A fitted model's guesses for real and hypothetical materials (not simulated directly):

formula & symmetry & system & method & remark & result \\
\hline
intermetallic Ta₂RuPt & I4/mmm & - & ML-DFT (r2SCAN) & - & plasma frequency 6.87 eV \\
Al (111) on Mg-terminated KMgF₃ (001) & - & - & ML-r²SCAN+rVV10 with HSE06 band edges & - & electron barrier 3.66 eV \\
orthorhombic Co₂Si (100) on a hexagonal Ru (101̄0) substrate & - & - & ML-r²SCAN+rVV10 & this method failed a lab check & work of separation 5.45 J/m² \\
intermetallic SrCa₆Mg₅ & Cmmm & (110) facet & ML-DFT (r2SCAN) & - & work function 2.90 eV \\
Ca₄Mg₆In₅Ag₅Se₂₀ & Cm & (021) facet, from the bulk band edges & ML-hybrid DFT (HSE06) & - & ionization potential 5.70 eV \\
Tl₂Fe₄S₅ (thallium iron sulfide) & Cmcm & - & ML-r²SCAN+rVV10 & without LO-TO splitting & highest zone-center phonon frequency 380 cm⁻¹ \\
BiSbSe₄ & P2/m & - & ML-r²SCAN+rVV10, from the Fermi surface & - & mean plasma frequency 0.79 eV \\
V4Pd5Sb5 & I-4 & - & ML-DFT (r2SCAN) & - & plasma frequency 1.28 eV \\
intermetallic Co₅Sn₇ & I4mm & - & ML-PBEsol + SOC & - & resistivity at 300 K 57 μΩ cm \\
ZnSbNbO₆ & R3m & - & ML-DFT (r2SCAN) & - & mean electron effective mass 0.86 electron masses \\
amorphous Si71N29 oxide & - & - & ML-r²SCAN+rVV10 & a learned potential made the glass & formation energy -2.57 eV/atom \\
amorphous Fe57B18Ge17Te8 oxide & - & - & ML-r²SCAN+rVV10 & a learned potential made the glass & density 4.42 g/cm³ \\
cubic SrCl₂ (110) on an ε-ZnO₂H₂ (010) substrate & - & - & ML-r²SCAN+rVV10 & this method failed a lab check & work of separation 0.75 J/m² \\
interface between Si₀.₁Hf₀.₉O₂ and 1L WS₂ & - & - & ML-r²SCAN with hybrid band edges, after melting in r²SCAN & this method failed a lab check & electron barrier 1.93 eV \\
Ga₄Zn₂O (gallium zinc oxide) & C2/m & (201̄) facet & ML-DFT (r2SCAN) & - & work function 4.31 eV \\
SmCuSn & P63/mmc & (10-12) surface & ML-DFT (r2SCAN) & - & surface energy 1.08 J/m² \\
CdSb32O47 & P1 & at 300 K & ML-DFT (r2SCAN) & - & isotopically pure lattice thermal conductivity 0.85 W/(m K) \\
intermetallic Ca₃Ir & Cmcm & (110) facet & ML-DFT (r2SCAN) & - & work function 2.68 eV \\
1L GeS on a NbSe₂ electrode & - & - & ML-r²SCAN+rVV10 & - & unrelaxed work of separation 0.34 J/m² \\
intermetallic Ta₃Zr₂Pt₃ & P6₃/mcm & - & ML-DFT (r2SCAN) & - & plasma frequency 2.83 eV \\
lanthanum oxytelluride (La₂O₂Te) & I4/mmm & Ta replacing La (Ta_La) & an ML model of the study of a defect (r²SCAN, against HSE06's band edges) & further charges may be stable & defect's formation energy in mid-gap, under the growth that favours it 1.80 eV \\
C17H19MnO2 & P-1 & O vacancy & ML-DD-RSH-CAM & further charges may be stable & transition level above valence band (+1/0) 1.94 eV \\
Pnma Na2S5(110) on I-42d CuAlTe2(001), fit 2 & - & - & ML-r²SCAN+rVV10 with HSE06 band edges & - & valence offset (film less substrate) -0.66 eV \\
Ba₈ScHf₃Ta₄O₂₄ & Pm3̄m & neutral missing O atom (v_O), O-rich & ML-DFT (r2SCAN) & - & formation energy 7.10 eV \\